Estimated by a model fitted to DFT

4H-SiC in P63mc, Pt on C's site next to vanadium (V, which isn't a vacancy) on Si's site; ML-predicted HSE (remark: shallow levels aren't counted); E(1+/0) - E_VBM 1.63 eV
corundum (Al2O3), Si–Na defect pair (Si_Al–Na_Al); surrogate HSE (remark: shallow levels aren't counted); E(1-/3-) - E_VBM 7.71 eV
diamond-cubic Ge, Se–P defect pair (Se_Ge–P_Ge); ML-predicted HSE (remark: shallow levels aren't counted); E(2+/1+) - E_VBM 0.2 eV
rhombohedral perovskite AlLaO3, N–Mo defect pair (N_O–Mo_La); ML-estimated HSE (remark: shallow levels aren't counted); E(0/1-) - E_VBM 3.72 eV
wurtzite AlN in P63mc, hexagonal, Zn–Si defect pair (Zn_Al–Si_Al); ML-HSE (remark: shallow levels aren't counted); E(1+/0) - E_VBM 0.41 eV
baddeleyite-type HfO2, O–Fe defect pair (O_i–Fe_i); estimated HSE (remark: shallow levels aren't counted); E(3+/2+) - E_VBM 1.35 eV
α-quartz SiO2 in P3221, trigonal, P–Ge defect pair (P_Si–Ge_Si); ML-predicted HSE (remark: shallow levels aren't counted); E(1+/1-) - E_VBM 5.52 eV
zinc-blende InP in F-43m, P on In's site next to Ti on In's site; ML-predicted HSE (remark: shallow levels aren't counted); E(2+/1+) - E_VBM 0.72 eV
β-Si3N4, Zr–C defect pair (Zr_Si–C_Si); ML-HSE (remark: shallow levels aren't counted); E(1+/0) - E_VBM 0.74 eV
zircon (ZrSiO4), Na–B defect pair (Na_Si–B_Si); ML-HSE (remark: shallow levels aren't counted); E(1+/0) - E_VBM 0.95 eV
zinc-blende CdTe in F-43m, cubic, Mo–As defect pair (Mo_Cd–As_Te); surrogate HSE (remark: shallow levels aren't counted); E(1+/0) - E_VBM 0.11 eV
antiferrodistortive TiSrO3, F–W defect pair (F_i–W_Ti); ML-estimated HSE (remark: shallow levels aren't counted); E(3+/2+) - E_VBM 0.43 eV
HfSiO4 in I41/amd, Cu on Hf's site next to W on Hf's site; ML-estimated HSE (remark: shallow levels aren't counted); E(2+/1+) - E_VBM 0.23 eV
2H-WSe2, Cl–Al defect pair (Cl_Se–Al_W); ML-HSE (remark: shallow levels aren't counted); E(0/1-) - E_VBM 0.12 eV
zinc-blende ZnS in F-43m, cubic, N–As defect pair (N_i–As_S); surrogate HSE (remark: shallow levels aren't counted); E(1+/0) - E_VBM 0.83 eV
beta-Ga2O3 in C2/m, Mo on Ga's site next to Ti on Ga's site; surrogate HSE (remark: shallow levels aren't counted); E(1+/0) - E_VBM 3.53 eV
cubic GaP, Ti–Ge defect pair (Ti_Ga–Ge_Ga); ML-predicted HSE (remark: shallow levels aren't counted); E(1+/0) - E_VBM 1.55 eV
cubic CaF2, H–B defect pair (H_i–B_Ca); ML-estimated HSE (remark: shallow levels aren't counted); E(2+/0) - E_VBM 4.76 eV
diamond (C), defect pair of a vanadium interstitial and N on a lattice site; ML-estimated HSE (remark: shallow levels aren't counted); E(2+/1+) - E_VBM 0.98 eV
InGaZnO4 in P2/m, Ag on In's site next to F on O's site, an ordered alloy; surrogate HSE (remark: shallow levels aren't counted); E(0/1-) - E_VBM 1.06 eV
hexagonal GaN, Y–Ga defect pair (Y_Ga–Ga_N); surrogate HSE (remark: shallow levels aren't counted); E(1-/2-) - E_VBM 3.05 eV
diamond cubic Si in Fd-3m, cubic, Se–Cl defect pair (Se_Si–Cl_Si); ML-HSE (remark: shallow levels aren't counted); E(2+/1+) - E_VBM 0.51 eV
hafnium zirconium oxide HfZrO4 in Pc, monoclinic, Y–Hf defect pair (Y_Zr–Hf_O), alloy with ordered site occupancy; estimated HSE (remark: shallow levels aren't counted); E(2-/3-) - E_VBM 5.18 eV
hexagonal La2O3 in P-3m1, Se on O's site next to interstitial H; surrogate HSE (remark: shallow levels aren't counted); E(3+/1+) - E_VBM 1.52 eV